Surrogate-model predictions

1. SiC (space group P6₃mc), migration of the As interstitial, 4H, 1+ charge state: ML-estimated r²SCAN migration barrier 2.2 eV
2. rutile SnO₂ (space group P4₂/mnm), La–Mg defect pair (La_Sn–Mg_Sn): surrogate HSE binding energy for (La_Sn–Mg_Sn)¹⁻ formed from La_Sn¹⁻ + Mg_Sn⁰ (positive = bound) 1.14 eV
3. HfO2 (space group Pca21), P on O's site next to interstitial F: estimated HSE binding energy for (P_O–Fᵢ)⁰ formed from P_O¹⁺ + Fᵢ¹⁻ (positive = bound) 1.38 eV
4. m-ZrO₂, Nb–Na defect pair (Nb_Zr–Naᵢ): estimated HSE (remark: shallow levels aren't counted) Ec − ε(1+/0) 1.07 eV
5. MoS2 (space group P63/mmc), Re migration by the interstitial mechanism, bulk 2H, charge -1: ML-r²SCAN migration barrier 1.46 eV
6. GaAs (space group F4̄3m), migration of the Co interstitial, zinc-blende, neutral charge state: estimated r²SCAN migration barrier 0.32 eV
7. HfSiO4 (space group I41/amd), W on Si's site next to a vacancy of O: ML-HSE (remark: shallow levels aren't counted) Ec − ε(1+/0) 2.78 eV
8. zircon-type ZrSiO₄, La–Te defect pair (La_Zr–Te_O): estimated HSE (remark: shallow levels aren't counted) ε(4+/3+) − Ev 0.2 eV
9. hexagonal BN, Hf–Si defect pair (Hf_B–Si_B): ML-predicted HSE binding energy for (Hf_B–Si_B)²⁻ formed from Hf_B¹⁻ + Si_B¹⁻ (positive = bound) 0.83 eV
10. ZnS (space group F4̄3m), diffusion of the Sb_Zn-Va_Zn complex, zinc-blende, 1- charge state: surrogate r²SCAN migration barrier 1.56 eV
11. beta-Ga2O3 (space group C2/m), Br on O's site next to In on Ga's site: estimated HSE binding energy for (Br_O–In_Ga)¹⁺ formed from Br_O¹⁺ + In_Ga⁰ (positive = bound) -0.14 eV
12. α-Al₂O₃, Te–H defect pair (Te_O–Hᵢ): surrogate HSE (remark: shallow levels aren't counted) ε(2+/1+) − Ev 1.52 eV
13. GaP (space group F-43m), O migration by the interstitial mechanism, zinc-blende, charge -2: ML-predicted HSE migration barrier 1.85 eV
14. quartz (SiO₂) (space group P3₂21), Re–Sn defect pair (Re_Si–Sn_Si): ML-predicted HSE (remark: shallow levels aren't counted) ε(3+/2+) − Ev 0.63 eV
15. Mo (space group Im3̄m), diffusion of the O_Mo-Va_Mo complex, bcc: ML-estimated r²SCAN migration barrier 1.32 eV
16. 2H-WSe2 (space group P63/mmc), Cl on Se's site next to Cu on W's site: ML-predicted HSE binding energy for p-type limit, EF = Ev (positive = bound) 0.84 eV
17. α-quartz GeO₂ (space group P3₁21), As–Zr defect pair (As_O–Zr_Ge): ML-predicted HSE (remark: shallow levels aren't counted) Ec − ε(0/1−) 2.03 eV
18. diamond-cubic Ge (space group Fd-3m), vacancy of Ge next to interstitial N: ML-predicted HSE binding energy for (Va_Ge–Nᵢ)⁰ formed from Va_Ge¹⁻ + Nᵢ¹⁺ (positive = bound) 2.21 eV
19. diamond cubic Si (space group Fd-3m), N on Si's site next to interstitial Mn: estimated HSE (remark: shallow levels aren't counted) Ec − ε(1+/0) 0.6 eV
20. anatase TiO2 (space group I41/amd), interstitial F next to interstitial Fe: surrogate HSE binding energy for (Fᵢ–Feᵢ)³⁺ formed from Fᵢ⁰ + Feᵢ³⁺ (positive = bound) 0.2 eV
21. HfZrO₄ (space group Pc), Ba–Na defect pair (Ba_Zr–Na_Hf), modeled as an ordered alloy: surrogate HSE binding energy for Fermi level at the host's own trapped hole's level (positive = bound) 0.95 eV
22. wurtzite ZnO, F–O defect pair (Fᵢ–Oᵢ): ML-estimated HSE binding energy for (Fᵢ–Oᵢ)⁰ formed from Fᵢ⁰ + Oᵢ⁰ (positive = bound) 0.96 eV
23. 2H-AlN, Li–Sn defect pair (Li_Al–Sn_Al): ML-predicted HSE (remark: shallow levels aren't counted) ε(2+/1+) − Ev 0 eV